Surrogate-model predictions

| Compound | Theory | Remark | Ideal work of separation (W$_{sep}$) [J m⁻²] |
|---|---|---|---|
| P21/c MoO2(10-1) on P3221 SiO2(10-10) | ML-estimated r²SCAN+rVV10 | this method failed a lab check: work of separation | 3.17 |
| Fm-3m TbAs(100) on Fm-3m Ni(111) | ML-estimated r²SCAN+rVV10 | - | 2.58 |
| tetragonal TiAlN$_2$ (110) [rock salt (100)]/hexagonal NbSe$_2$ (0001) | ML-estimated r²SCAN+rVV10 | - | 1.55 |
| cubic PbS (111)/tetragonal Cs$_2$HgO$_2$ (001) | ML-estimated r²SCAN+rVV10 | - | 0.42 |
| orthorhombic WTe$_2$ (001)/cubic YZn (110) | ML-estimated r²SCAN+rVV10 | - | 1.24 |
| monoclinic SrBiO$_3$ (10-1)/rhombohedral RbTmO$_2$ (10-14) | ML-estimated r²SCAN+rVV10 | - | 0.86 |
| P63/mmc YCuO2(10-10) on P2/c ZnWO4(010) | ML-estimated r²SCAN+rVV10 | - | 0.82 |
| orthorhombic Hf$_3$AlN (001)/cubic Ca (111) | ML-estimated r²SCAN+rVV10 | - | 1.69 |
| W (100) (Im-3m)/hexagonal Mo$_2$GaC (0001) | ML-estimated r²SCAN+rVV10 | - | 5.78 |
| hexagonal K$_3$Sb (10-10)/tetragonal NbBO$_4$ (100) | ML-estimated r²SCAN+rVV10 | - | 0.67 |
| cubic HgPo (110)/orthorhombic ScSi (111) | ML-estimated r²SCAN+rVV10 | - | 1.59 |
| trigonal PtSe$_2$ (0001)/cubic NbN (100) | ML-estimated r²SCAN+rVV10 | - | 1.21 |